These calculated values have been blurred a little, so none is exact

approximate DFT-HSE06 gives a N atom occupying an O lattice site neighboring a Ga atom occupying a Hf lattice site in ZrHfO4 (Pc) (ordered alloy phase) a transition level above valence band (+2/+1) of 1.44 eV.
approximate DFT-HSE06 predicts that a Ga vacancy defect neighboring antisite Zn on the Ga sublattice in ZnGaInO4 (P2/m) (ordered alloy phase) (remark: Zn_Ga–v_Ga(-4) may not be converged) has a transition level above valence band (-3/-4) of 2.44 eV.
approximate DFT-HSE06 gives a Si vacancy defect neighboring a Ge atom occupying a Si lattice site in 4H-SiC (P63mc) (remark: Ge_Si–v_Si can rearrange into a lower defect; v_Si can rearrange into a lower defect) a binding energy (positive if they attract) (Ge_Si(0) + v_Si(-1) → Ge_Si–v_Si(-1)) of -0.57 eV.
approximate DFT-HSE06 gives a Ge vacancy defect neighboring a Sb atom occupying a Si lattice site in zinc-blende SiGe (ordered alloy phase) (remark: Sb_Si–v_Ge(0) can rearrange into a lower defect; Sb_Si–v_Ge can rearrange into a lower defect; v_Ge(-1) can rearrange into a lower defect) a binding energy (positive if they attract) (Sb_Si(+1) + v_Ge(-1) → Sb_Si–v_Ge(0)) of 1.41 eV.
approximate DFT-HSE06 predicts that an Y atom occupying a Hf lattice site neighboring a Lu atom occupying a Hf lattice site in monoclinic HfO2 (P21/c) has a binding energy (positive if they attract) (Lu_Hf(-1) + Y_Hf(-1) → Lu_Hf–Y_Hf(-2)) of -0.12 eV.
approximate DFT-HSE06 gives a C atom occupying a N lattice site neighboring a B atom occupying a Si lattice site in beta-Si3N4 a transition level above valence band (0/-1) of 1.56 eV.
approximate DFT-HSE06 predicts that F at an interstitial site neighboring an As atom occupying a N lattice site in GaN (remark: As_N–F_i can rearrange into a lower defect; F_i can rearrange into a lower defect) has a binding energy (positive if they attract) (As_N(0) + F_i(-1) → As_N–F_i(-1)) of 0.12 eV.
approximate DFT-HSE06 predicts that C on O's site next to Zn on Ga's site in β-Ga2O3 (C2/m) (remark: the host may rearrange around C_O–Zn_Ga(+5); C_O–Zn_Ga(+5) may not be converged) has a transition level above valence band (+5/+3) of 1.67 eV.
approximate DFT-HSE06 gives N on P's site next to interstitial H in zinc-blende InP (F-43m) a binding energy (positive if they attract) (N_P(0) + H_i(+1) → N_P–H_i(+1)) of 1.25 eV.
approximate DFT-HSE06 gives P on Si's site next to interstitial H in HfSiO4 (I41/amd) a transition level above valence band (0/-2) of 5.82 eV.
approximate DFT-HSE06 gives a Se vacancy defect in ZnSe a transition level above valence band (+2/0) of 1.28 eV.
approximate DFT-HSE06 predicts that H at an interstitial site neighboring a Nb atom occupying a W lattice site in 2H-WS2 has a binding energy (positive if they attract) (between neutral defects) of 1.6 eV.